Estimates from a network trained on simulations for materials that may not exist (not simulated directly)

When amorphous MgO on InGaP2 is calculated with ML-r²SCAN with hybrid band edges (remark: a learned potential made the glass; this method failed a lab check), the ΔE_c (barrier for electrons) is 1.43 eV.

When a dilute P impurity in W is calculated with ML-DFT (r2SCAN), the heat of solution with respect to the pure elemental solute is 1.39 eV.

We ran an ML model of the study of a defect (r²SCAN, against HSE06's band edges) on As at the Se position (As_Se) in CdAg2SiSe2S2 (C2) (remark: further charges may be stable) and found that its defect formation enthalpy at mid-gap E_F under the growth conditions most favourable to the defect is 0.91 eV.

We ran ML-DFT (r2SCAN) on Zn6HfSc5 (Cmmm) and found that its formation energy from the elements is -0.36 eV/atom.

We ran ML-r²SCAN with HSE06 band edges on N at the O position (N_O) in Zn2La2O5 (C2/c) (at the chemical potential limit most favorable to the defect) (remark: further charges may be stable) and found that its defect formation energy at mid-gap is 2.26 eV.

When PaBSe4 (C2/m) is calculated with ML-r²SCAN+rVV10, the m_e* is 4.9 m₀.

When Bi7Sb2Br7F21 (P-1) is calculated with ML-r²SCAN+D4, the formation energy from the elements is -2.10 eV/atom.

When the (001) Ca2Cr2F10·H2O surface (Cmce) is calculated with ML-r²SCAN+U, the ionization energy is 6.99 eV.

We ran ML-r²SCAN+rVV10 with HSE06 band edges on Fm-3m CaF2 (110) on Pbam PbZrO3 (100), coincidence cell 2 and found that its VBM of CaF2 relative to PbZrO3 is -3.90 eV.

We ran ML-r²SCAN+rVV10 on a Zr (0001) coating on VN (001) (remark: this method failed a lab check) and found that its ideal work of separation (W_sep) is 3.24 J/m^2.

When MgCdCl4 (P-1) is calculated with ML-r²SCAN+rVV10, the m_e* is 0.45 m₀.

We ran ML-r²SCAN+U on Mn4Ti4Ca2SrO13 (P1) and found that its formation energy from the elements is -2.83 eV/atom.

We ran ML-r²SCAN+rVV10 on Al2Ca2Se5 (P-3m1) and found that its effective mass of holes is 1.38 m₀.

We ran ML-r²SCAN with HSE06's shift on amorphous Si52Al35Y13 oxynitride with 44% N (remark: a learned potential made the glass; this method failed a lab check) and found that its estimated band gap energy by the Tauc method is 4.84 eV.

When Al5CP4 (R3m) is calculated with ML-DFT (r2SCAN), the bulk elastic modulus is 98 GPa.

When the (10-1) Ni2TeWO8 surface (P21) is calculated with ML-r²SCAN+U, the ionization energy is 7.36 eV.

When Mo4O5 (Cmcm) is calculated with ML-r²SCAN+U and HSE06, the static relative permittivity is 15.4.

We ran ML-r²SCAN with HSE06 band edges on PdSi on β-Ga2O3(100) (remark: this method failed a lab check) and found that its φ_Bn is 0.39 eV.

We ran an ML model of the study of a defect (r²SCAN, against HSE06's band edges, with one trapped carrier's self-interaction removed) on Br at the S position (Br_S) in Hg6Zn3K2S27 (P212121) (remark: further charges may be stable) and found that its defect formation enthalpy at mid-gap E_F under the growth conditions most favourable to the defect is 1.06 eV.

When a stack of two FeCl3 monolayers is calculated with ML-r²SCAN+rVV10 (remark: this method failed a lab check), the interfacial work of separation is 0.192 J/m^2.

We ran ML-r²SCAN+rVV10 with HSE06 band edges on Te on the Se site (Te_Se) in Al2TeSe2 (I41md) (at the chemical potential limit most favorable to the defect) (remark: further charges may be stable) and found that its defect formation energy at mid-gap is 0.11 eV.

We ran ML-r²SCAN with HSE06 band edges on the HfGe/ZnSe (001) interface (remark: this method failed a lab check) and found that its φ_Bn is 0.93 eV.

When the magnesium–zinc anti-site defect pair in Zn3Mg3P2N2 (C2) (charge: 0) is calculated with ML-DFT (r2SCAN), the formation energy of a close antisite pair is 0.56 eV.

We ran ML-r²SCAN+rVV10 with HSE06 band edges on Ni at the Mg position (Ni_Mg) in In2MgSe2S2 (P1) (at the chemical potential limit most favorable to the defect) (remark: further charges may be stable) and found that its defect formation energy at mid-gap is 0.47 eV.